Estimates from a network trained on simulations for possibly hypothetical materials (not calculations):

ML-r2SCAN+U run on K5Zr3F14 (potassium zirconium fluoride) (space group P4/mnc) (remark: without LO-TO splitting) finished: highest phonon wavenumber at q = 0 (without LO–TO splitting) = 551 cm⁻¹
ML-r2SCAN+rVV10 run on Ca3S2Se (space group P-3m1) (remark: without LO-TO splitting) finished: highest phonon wavenumber at q = 0 (without LO–TO splitting) = 303 cm⁻¹